compound  functional  remark  result
amorphous germanium-silicon-antimony-sulfur (13 at.% Ge, 20 at.% Si, 22 at.% Sb and 45 at.% S)  ML-DFT-HSE06  a learned potential made the glass  estimated energy gap excluding band tails 2.08 eV
amorphous Ge0.83Al0.13Ta0.04Ox  ML-DFT-r2SCAN  a learned potential made the glass  estimated Eg (with band tails) 3.71 eV
a-Sc27.1Si14.6O35.6N22.8  ML-DFT-r2SCAN  a learned potential made the glass  estimated Eg (with band tails) 3.00 eV
a-Si26.5Mg11.4O57.8N4.4  ML-DFT-r2SCAN  a learned potential made the glass  estimated Eg (with band tails) 3.88 eV